A fitted model's guesses for real and hypothetical materials

According to ML-HSE, Ge4 O12 Sc3 Sr1 in No. 189 has a predicted E_g of 0.05 eV.
At the ML-r2SCAN+rVV10 level, Br2 Cl4 Eu4 Ge1 Se2 in No. 15 shows an electron effective mass of 0.72 m₀.
According to ML-r2SCAN with HSE06's shift, glassy Hf-Ta-Al-Ti-O (cation ratio Hf:Ta:Al:Ti = 63:18:12:7) (remark: a learned potential made the glass; this method failed a lab check) has a predicted Tauc optical gap of 4.56 eV.
At the ML-r²SCAN level, Ba1 Mg1 N3 Sb1 in No. 63 shows a static dielectric constant κ of 23.5.
At the ML-HSE level, Ga2 O6 Sr3 in No. 146 shows a predicted E_g of 4.46 eV.
According to ML-r2SCAN with HSE06's shift, amorphous Si63La37 oxynitride with 77% N (remark: a learned potential made the glass; this method failed a lab check) has a predicted Tauc optical gap of 3.77 eV.
At the ML-r2SCAN+rVV10 with HSE06 band edges level, In_Cd in Cd3 Mn1 Te4 in No. 121 (remark: further charges may be stable) shows an acceptor ionization energy (0/−1) of 1.67 eV.
According to ML-r²SCAN, glassy tantalum-nitrogen-hydrogen (60 at.% Ta, 33 at.% N and 7 at.% H, ρ = 2.816 g/cm³) (remark: a learned potential made the glass) has a static dielectric constant of 16.6.
According to ML-r²SCAN, the interface between NiGe and O-terminated diamond (110) has an interface energy E_int of 0.67 J/m².
At the ML-HSE level, the (21-30) facet of Fe1 In1 O5 Zn2 in No. 194 (from the bulk band edges) shows an ionization energy of 6.52 eV.
At the ML-r²SCAN level, crystalline CoZrN2 on amorphous ZrO2 (remark: a learned potential made the glass) shows a work of separation W_sep without relaxation of 2.42 J/m².
At the ML-r2SCAN+U level, Tl and V on each other's sites in K1 O10 Ti2 Tl1 V2 in No. 33 (charge: 0) shows a defect formation energy E_form of a closely spaced antisite pair of 2.64 eV.
According to ML-r²SCAN, the (101) surface of Hf3MoC4 in Pmn21 has a work function Φ of 3.42 eV.
According to ML-r²SCAN, Hf1 Sc2 in No. 189 has a predicted E_g of 0.00 eV.
At the ML-HSE level, Al_B in Al1 B1 O4 Sr1 in No. 37 (remark: further charges may be stable) shows an acceptor ionization energy (0/−1) of 6.31 eV.
According to ML-r²SCAN, Sc2GeP in R-3m has a shear modulus of 44.7 GPa.
According to an ML model of a learned potential, glassy Si23.7La13Ti1.5O45.1N16.7 has a ρ_mass of 4.16 g/cc.
At the ML-r2SCAN+rVV10 level, B8H9NO6 in P3m1 shows an electron effective mass of 1.39 m₀.
According to an ML model of a dielectric-dependent hybrid with spin–orbit coupling, La0.5Y0.5Al0.75Sc0.25O3/La0.5Y0.5Al0.25Sc0.75O3 on LaAl0.75Ga0.25O3(001) (remark: this method failed a lab check) has a conduction band offset of La0.5Y0.5Al0.25Sc0.75O3 with respect to La0.5Y0.5Al0.75Sc0.25O3 of -0.24 eV.
At the ML-r2SCAN+rVV10 level, monolayer MoTe2 on Ag(111) shows an ideal work of separation (unrelaxed) of 0.78 J/m².
At the ML-r2SCAN+rVV10 level, Pb(001) on B-ended TaB2(0001) (aluminium diboride structure) (remark: this method failed a lab check) shows a work of separation W_sep of 1.31 J/m².
According to ML-r2SCAN+rVV10, the HfN (100)–SnS2 monolayer interface has an ideal work of separation (unrelaxed) of 3.77 J/m².
According to ML-HSE, Se13 Sr5 V3 in No. 1 has a predicted E_g of 0.94 eV.
At the ML-r2SCAN+rVV10 level, the Ag (111)–MoSe2 monolayer interface shows an ideal work of separation (unrelaxed) of 0.71 J/m².
According to ML-HSE, BeIn2Te4 in I-4 has a clamped-ion dielectric permittivity ε(∞) of 8.4.
According to ML-r²SCAN, a dilute Mn solute in face-centered cubic Rh has a solution enthalpy referenced to the pure solute element of -0.84 eV.
At the ML-r2SCAN on a learned potential's paths level, Al interstitial migration in Al1 C3 Yb4 in No. 12 (path: the easiest) shows a migration energy ΔE_m of 0.59 eV.
At the ML-r2SCAN+rVV10 with HSE06 band edges level, the Pd (100)–InSe monolayer interface (remark: this method failed a lab check) shows an E_c − E_F at the interface of 0.65 eV.
At the ML-r²SCAN level, Cu and Si on each other's sites in Cu3Si in Pm-3m (charge: 0) shows a defect formation energy E_form of a closely spaced antisite pair of 0.53 eV.
At the ML-r2SCAN+rVV10 level, AlSeI in C2/m shows an effective mass of a hole (m*_h) of 1.06 m₀.
According to ML-r²SCAN, Sc2Ta4Ti2O17 in R3 (remark: without LO-TO splitting) has a highest optical phonon frequency at Γ of 904 cm⁻¹.
According to ML-r2SCAN+rVV10, Si and Te on each other's sites in Ho8 Se3 Si1 Te3 in No. 59 (charge: 0) has a defect formation energy E_form of a closely spaced antisite pair of 0.37 eV.